Estimated by a model fitted to DFT

surrogate r²SCAN+rVV10 gives P-3m1 Sb2Te(0001) on I4/mcm CuAl2(101) a W<sub>sep</sub> of 0.9 J m-2.

surrogate r²SCAN+rVV10 predicts that the R3m InSe(0001)/I4/mcm KN<sub>3</sub>(100) interface has a W<sub>sep</sub> of 0.2 J m-2.

surrogate r²SCAN+rVV10 gives the CuZn(110)–VN(110) (rock salt type) interface (remark: this method has passed no lab check, and failed one on pairs that react) a W<sub>sep</sub> of 2.7 J m-2.

surrogate r²SCAN+rVV10 gives the Pm-3n Nb<sub>3</sub>Ge(111)/P6/mmm YGa<sub>2</sub>(11-20) interface a W<sub>sep</sub> of 3.3 J m-2.